Surrogate-model predictions

- 4H-silicon carbide [P63mc, no. 186], Al substitutional on Si next to a Cl substitutional on C: ML-predicted HSE06 binding energy Eb (positive = bound) for Al_Si′ + Cl_C^× → (Al_Si-Cl_C)′ 0.91 eV
- o-hafnium dioxide [Pca21, no. 29], Fe substitutional on Hf next to a La substitutional on Hf: ML-estimated HSE06 binding energy Eb (positive = bound) for neutral defects 0.72 eV
- monoclinic ZrO2 [P21/c], Cd on Zr's site next to N on O's site: ML-HSE06 binding energy Eb (positive = bound) for Cd_Zr′′ + N_O^• → (Cd_Zr-N_O)′ 1.03 eV
- wurtzite aluminum nitride [P63mc, no. 186], Li substitutional on Al next to an interstitial Cr atom: estimated HSE06 binding energy Eb (positive = bound) for Li_Al′′ + Cr_i^•• → (Li_Al-Cr_i)^× 3.55 eV